| formula | space group | system | method | remark | result |
|---|---|---|---|---|---|
| In2Fe2Sb4Te12Au | P-6m2 | - | ML-rev-vdW-DF2 | - | heat of formation -0.1 eV per atom |
| Pt(111)/NiSi(111) (MnP type) interface | - | - | ML-r2SCAN+rVV10 | this method failed a lab check | W_sep 4.1 J/m^2 |
| Be2AuTi2 (100) | P4/mbm | - | ML-DFT (r2SCAN) | - | work function Φ 3.7 eV |
| monolayer MoS2 on CoSi2(111) | - | - | ML-r2SCAN+rVV10 | - | unrelaxed work of separation W_sep 0.4 J/m^2 |
| AcSiAsPF (110) | Cmcm | - | ML-DFT (r2SCAN) | - | ionisation energy 4.4 eV |
| CaAsN | P21/m | neutral vacancy on the N sublattice, μ_N at the N-rich limit | ML-r2SCAN+rVV10 | - | defect formation enthalpy ΔH_f 0.8 eV |
| Zr2Cu3O7 | Imm2 | - | ML-DFT (r2SCAN) | without LO-TO splitting | highest optical phonon frequency at Γ 698 cm⁻¹ |
| β-(Al0.25Ga0.75)2O3/β-(Al0.625Ga0.375)2O3 heterojunction, strained to β-Al1.5Ga0.5O3 (010) | - | - | an ML model of a dielectric-dependent hybrid with spin–orbit coupling | this method failed a lab check | band offset CBM(β-Al1.25Ga0.75O3) − CBM(β-Al0.5Ga1.5O3) 0.9 eV |
| K2Te(111) [Fm-3m] with a NdPt2(111) [Fd-3m] overlayer | - | - | ML-r2SCAN+rVV10 with HSE06 band edges | this method failed a lab check; 4f levels left out | n-type barrier height 0.2 eV |
| ordered PdSn0.5Si0.5 | Pmn21 | - | ML-r2SCAN, quasi-harmonic to first order | - | direction-averaged linear expansion coefficient α_L(300 K) computed with the r2SCAN functional 12 10⁻⁶/K |
| AuMg7 (331) | Fm-3m | - | ML-RPBE | - | DFT-RPBE CO adsorption energy -0.4 eV |
| W2MnGeO6 | R3 | - | ML-r2SCAN+U and HSE06 | - | high-frequency dielectric constant 6.1 |
| crystalline NbAlN2 on amorphous HfSiO4 | - | - | ML-DFT (r2SCAN) | a learned potential made the glass | unrelaxed work of separation 2.0 J/m^2 |
| non-crystalline Al0.46Hf0.3Zr0.16Ta0.08O1.81 | - | - | ML-DFT (r2SCAN) | a learned potential made the glass | zero-frequency dielectric constant 15 |
| Hg2Ti5Ge2O14 | P21/c | - | ML-hybrid DFT (HSE06) | - | high-frequency dielectric constant 4.5 |
| HfSiO4(100) [I41/amd] with a MgSe(100) [Fm-3m] overlayer | - | - | ML-r2SCAN+rVV10 with HSE06 band edges | - | band offset VBM(MgSe) − VBM(HfSiO4) 3.5 eV |
| Ba3CaAs2S9 | P63/m | (11-20) surface, from the bulk band edges | ML-hybrid DFT (HSE06) | - | ionisation energy 5.3 eV |
| CdHg2Te2Se | P1 | - | ML-r2SCAN+rVV10 | - | m_e* 0.05 m0 |
| LiCuSi2N6 | C2/c | Li migration by the vacancy mechanism, charge: 1, path: the easiest | ML-r2SCAN+U on a learned potential's paths | - | migration energy 1.4 eV |
| BeMn3Sr2Ge2As8 | P-1 | - | ML-DFT (r2SCAN) | - | bulk modulus B_0 52 GPa |
| Co(0001) contact to ML SnSe | - | - | ML-r2SCAN+rVV10 | - | unrelaxed work of separation W_sep 2.3 J/m^2 |
| RuSbAs | Pmn21 | - | ML-DFT (r2SCAN) | - | m_e* 0.8 m0 |
| RhBaSi | P213 | - | ML-DFT (r2SCAN) | without LO-TO splitting | highest optical phonon frequency at Γ 362 cm⁻¹ |
| BiY6B2AsN4O9 (101) | Pnma | from the bulk band edges | ML-hybrid DFT (HSE06) | - | ionisation energy 5.0 eV |
| Cd0.875Mg0.125S0.75Te0.25/InAlAs (In fraction 0.5) heterojunction, strained to In0.875Al0.125As (001) | - | - | ML-HSE06 with spin–orbit coupling | this method failed a lab check | band offset VBM(Cd0.875Mg0.125S0.75Te0.25) − VBM(In0.5Al0.5As) -0.6 eV |
| Zr2Hf2AtI10Br | Amm2 | - | ML-r2SCAN+rVV10 | - | m_h* 1.2 m0 |
| non-crystalline Ge0.08As0.06Te0.67S0.19 | - | - | ML-hybrid DFT (HSE06) | a learned potential made the glass | estimated E_g (without band tails) 1.4 eV |
| La2BaTe4 | C2/m | - | ML-r2SCAN+rVV10 | - | m_e* 0.6 m0 |
| non-crystalline Na0.34Al0.28Si0.27Zr0.11O1.35 | - | - | ML-DFT (r2SCAN) | a learned potential made the glass | zero-frequency dielectric constant 8 |
| RhTi6Te2 | P-62m | - | ML-DFT (r2SCAN) | - | estimated band gap E_g 0.0 eV |
| TaInO4 | P2/c | native O interstitial, under the most favorable growth conditions for the defect | ML-r2SCAN with HSE06 band edges | further charges may be stable | ΔH_f (E_F = E_VBM + E_g/2) 3.0 eV |
| non-crystalline Ge0.12As0.22Te0.59Se0.07 | - | - | ML-r2SCAN with HSE06's shift | a learned potential made the glass; this method failed a lab check | estimated band gap energy by the Tauc method 0.7 eV |